Machine-learning estimates, not calculations

| Crystal | Theory | Remark | Work of separation [J/m2] |
|---|---|---|---|
| tetragonal NaMgAs(101)/trigonal CaMg2As2(10-11) | ML-r²SCAN+rVV10 | - | 1.04 |
| cubic LaCd(110)/monoclinic Sr2Ru3O10(10-1) | ML-r²SCAN+rVV10 | - | 4.75 |
| R-3m Sb(0001) on Fm-3m Co(111) | ML-r²SCAN+rVV10 | - | 1.69 |
| P4/mmm MnIr(112) on Cmcm YGe(010) | ML-r²SCAN+rVV10 | - | 3.39 |
| hexagonal Pt2Ge(10-11)/fluorite-type PtIn2(110) | ML-r²SCAN+rVV10 | - | 2.45 |
| tetragonal MnAl(001)/trigonal Ta2C(01-11) | ML-r²SCAN+rVV10 | - | 3.95 |
| Pnma CaSnO3(100) on P21/m ZrSe3(001) | ML-r²SCAN+rVV10 | - | 0.38 |
| P4/mbm Nb3Si2(100) on Im-3m Li(110) | ML-r²SCAN+rVV10 | - | 2.16 |
| orthorhombic CoGe2(111)/orthorhombic Sb2S3(100) | ML-r²SCAN+rVV10 | this method failed a lab check: work of separation | 0.59 |
| cubic V3Sb(111)/rhombohedral Cs2O(0001) | ML-r²SCAN+rVV10 | this method failed a lab check: work of separation | 0.43 |
| orthorhombic Ca2SnO4(010)/trigonal CuScS2(11-20) | ML-r²SCAN+rVV10 | - | 1.5 |
| interface between Co(0001) and HfGeO4(001) | ML-r²SCAN+rVV10 | this method failed a lab check: a work of adhesion's change between two substrates | 1.23 |
| Pnnm CuSe2(010) on C2/m NbTe2(20-1) | ML-r²SCAN+rVV10 | - | 0.33 |
| rhombohedral Ni3C(11-23)/cubic TbHg(110) | ML-r²SCAN+rVV10 | - | 3.39 |
| cubic CoSi(110)/orthorhombic AlTaO4(010) | ML-r²SCAN+rVV10 | this method failed a lab check: work of separation | 1.07 |
| hexagonal LaCu2(10-11)/α-Ti3AlC2(0001) | ML-r²SCAN+rVV10 | - | 3.02 |
| R-3m RbHoS2(11-20) on P4/nmm TmOI(001) | ML-r²SCAN+rVV10 | - | 0.25 |
| orthorhombic TiGe2(010)/rhombohedral YI3(0001) | ML-r²SCAN+rVV10 | this method failed a lab check: work of separation | 0.27 |
| I4/mcm Nb5Si3(110) on C2/m HgCdO2(11-1) | ML-r²SCAN+rVV10 | this method failed a lab check: work of separation | 4 |
| cubic V3Ge(110)/half-Heusler ThNiSn(110) | ML-r²SCAN+rVV10 | this method failed a lab check: work of separation | 3.23 |
| cubic MgAg(100)/tetragonal Rb2CaH4(001) | ML-r²SCAN+rVV10 | this method failed a lab check: work of separation | 0.5 |
| Fm-3m HfO2(111) on F-43m CuI(100) | ML-r²SCAN+rVV10 | - | 0.41 |
| P6/mmm La10Si8O3(10-10) on P-31m PbSb2O6(11-20) | ML-r²SCAN+rVV10 | this method failed a lab check: work of separation | 2.7 |
| Fm-3m TiC(100) on Cmcm HfGe2(021) | ML-r²SCAN+rVV10 | - | 1.84 |